# Learned estimates of DFT results for known or invented materials (not first-principles results)

| compound | method | density [g cm⁻³] |
|---|---|---|
| amorphous Si$_{19}$Sb$_{20}$Te$_{35}$Se$_{26}$ (at.%) | an ML model of a learned potential | 4.5 |
| amorphous Mg48Al32Ta10Si10 oxide | an ML model of a learned potential | 3.7 |
| amorphous Ge$_{50}$S$_{30}$Ga$_{10}$Te$_{10}$ | an ML model of a learned potential | 4.3 |
| amorphous As$_{29}$Te$_{28}$Se$_8$S$_{35}$ (at.%) | an ML model of a learned potential | 4.1 |
| amorphous Si72Al20Y8 oxynitride with 36% N | an ML model of a learned potential | 2.9 |
| amorphous (La$_2$O$_3$)$_{0.296}$(SiO$_2$)$_{0.519}$(Al$_2$O$_3$)$_{0.096}$(Ta$_2$O$_5$)$_{0.089}$ | an ML model of a learned potential | 4.9 |
| amorphous Sb13S70Te17 | an ML model of a learned potential | 3.5 |
| amorphous (Y$_2$O$_3$)$_{0.356}$(SiO$_2$)$_{0.519}$(Al$_2$O$_3$)$_{0.126}$ | an ML model of a learned potential | 3.9 |
| amorphous Ge$_{11}$Si$_{16}$Te$_{73}$ (at.%) | an ML model of a learned potential | 4.8 |
| amorphous Si$_{0.55}$Al$_{0.45}$O$_{1.001}$N$_{0.516}$ | an ML model of a learned potential | 2.8 |
| amorphous Si$_{20}$As$_{13}$Sb$_{22}$Se$_{45}$ (at.%) | an ML model of a learned potential | 4.1 |
| amorphous (Ta$_2$O$_5$)$_{0.282}$(SiO$_2$)$_{0.538}$(MgO)$_{0.179}$ | an ML model of a learned potential | 4.7 |
| amorphous Si63Sr37 oxide | an ML model of a learned potential | 3.2 |
| amorphous Si39Se31Te30 | an ML model of a learned potential | 3.6 |
| amorphous Si90Ti10 oxynitride with 16% N | an ML model of a learned potential | 2.4 |
| amorphous Si$_{0.65}$Y$_{0.35}$O$_{0.951}$N$_{0.583}$ | an ML model of a learned potential | 3.7 |
| amorphous As$_{16}$Te$_9$Se$_{66}$S$_9$ (at.%) | an ML model of a learned potential | 4.2 |
| amorphous Si19Sb11Se49Te21 | an ML model of a learned potential | 4.1 |
| amorphous Ge$_{14}$Si$_{21}$Sb$_{26}$Te$_{23}$Se$_{16}$ (at.%) | an ML model of a learned potential | 4.8 |
| amorphous Al$_{0.41}$Ta$_{0.34}$Si$_{0.25}$O$_{1.045}$N$_{0.614}$ | an ML model of a learned potential | 5.0 |
| amorphous As$_{42}$Se$_{58}$ (at.%) | an ML model of a learned potential | 4.2 |
| amorphous (Ga$_2$O$_3$)$_{0.527}$(MgO)$_{0.321}$(SiO$_2$)$_{0.153}$ | an ML model of a learned potential | 3.8 |
| amorphous Sb22Ga14Si9Te48Se7 | an ML model of a learned potential | 5.2 |
| amorphous (SiO$_2$)$_{0.758}$(La$_2$O$_3$)$_{0.199}$(Ta$_2$O$_5$)$_{0.043}$ | an ML model of a learned potential | 4.0 |